# Predictions of a model fitted to DFT for materials that may not exist

Within ML-r²SCAN, Sc2CoSbW (P4/mmm) is found to have a reflectance at 650 nm of 51.1 %.

SmAu2B4 (Immm) was studied in ML-r²SCAN, where its reflectance at 650 nm equals 48.0 %.

SrCa2La3Ga4Pd14 (P-3m1) was studied in ML-r²SCAN, where its reflectance at 650 nm equals 53.0 %.

HfZr2C3 (C2/m) was studied in ML-r²SCAN, where its reflectance at 650 nm equals 45.8 %.

Within ML-r²SCAN, Ba2Pt4ZnGe3 (P-4m2) is found to have a reflectance at 650 nm of 55.7 %.

Within ML-r²SCAN, MgTiMoRh (P4mm) is found to have a reflectance at 650 nm of 59.1 %.

Zr5Fe2Si2 (Cmce) was studied in ML-r²SCAN, where its reflectance at 650 nm equals 54.8 %.

Within ML-r²SCAN, Ti3NbGa2Sc2 (C2/c) is found to have a reflectance at 650 nm of 55.5 %.